Output of a DFT surrogate for known or invented materials:

ML-r2SCAN with HSE06 band edges run on YIn₃/AlGaSb₂ (001) metal-semiconductor junction (remark: this method failed a lab check) finished: n-SBH = 0.2 eV
ML-DFT-r2SCAN run on MgCN2 in I-42d, neutral Mg vacancy, Mg-rich finished: E_form = 7.2 eV
ML-DFT-HSE06 run on orthorhombic GePSi₂ in Pna2₁, #33 finished: estimated E_gap = 0.7 eV
ML-DFT-r2SCAN run on tetragonal NaPS₄Zn in I-4, #82, at 300 K finished: isotope-pure lattice thermal conductivity (LTC) = 1.1 W/(m K)
ML-DFT-r2SCAN run on CaScO3 in P-1 finished: static dielectric constant κ = 13
ML-DFT-r2SCAN run on triclinic CaO₅Pb₂ in P-1, #2, Ca_Pb + Pb_Ca antisite pair, charge: 0 finished: ΔE for site exchange of a nearby atom pair = 0.8 eV
ML-DFT-r2SCAN run on Mg2MnRh5B2 in P4/mbm finished: formation enthalpy = -0.6 eV atom⁻¹
ML-RPBE run on orthorhombic GaIr₃Sn₈ in Immm, #71, (110) surface finished: DFT (RPBE) adsorption energy for Cl* = -0.7 eV
ML-HSE06 + spin-orbit coupling run on Al₀.₉₃₇₅Ga₀.₀₆₂₅As₀.₀₆₂₅P₀.₉₃₇₅/In₀.₈₇₅Al₀.₁₂₅As₀.₈₁₂₅P₀.₁₈₇₅ heterojunction, strained to AlP₀.₆₂₅Sb₀.₃₇₅ (001) (remark: this method failed a lab check) finished: conduction band offset Ec(In₀.₈₇₅Al₀.₁₂₅As₀.₈₁₂₅P₀.₁₈₇₅) − Ec(Al₀.₉₃₇₅Ga₀.₀₆₂₅As₀.₀₆₂₅P₀.₉₃₇₅) = -0.1 eV
ML-DFT-r2SCAN run on SrN2 in I4/mmm (remark: without LO-TO splitting) finished: top zone-centre optical mode = 1561 cm-1
an ML model of the study of a defect (r2SCAN, against HSE06's band edges) run on orthorhombic PZO, Sn at the O position (remark: further charges may be stable) finished: defect formation energy E_f (EF at midgap, most favorable chemical potentials) = 4.3 eV
ML-DFT-HSE06 run on AgAlGe2O6 in C2/c, Mg on Al's site (remark: further charges may be stable) finished: (0/-) charge transition level above the VBM = 0.7 eV
an ML model of the study of adsorption in HSE06+D4 (starting from r2SCAN's structures) run on monoclinic Cd₂Ga₂Se₅ in C2, #5, (001) surface finished: E_ads(H) from HSE06+D4 = 0.9 eV
ML-DD-RSH-CAM run on monoclinic Cs₂F₄O₂U in C2/m, #12, F-site vacancy (remark: further charges may be stable) finished: (+/0) charge transition level above the VBM = 5.0 eV
ML-DFT-r2SCAN run on amorphous K75Si25 oxide (remark: a learned potential made the glass) finished: static relative permittivity = 8
ML-r2SCAN+rVV10 run on P42/n Zr3Ge(100) on Ccce AuSn4(010) (remark: this method failed a lab check) finished: interfacial work of separation = 2.7 J m⁻²